Values estimated by a neural network (not first-principles results).

| compound | symmetry | theory | predicted energy band gap [eV] |
|---|---|---|---|
| tetragonal SnIn2Te | I-42d | ML-GW (G0W0@HSE06) | 0.3 |
| GdGe2SbO4 | P-3m1 | ML-HSE06 | 0.0 |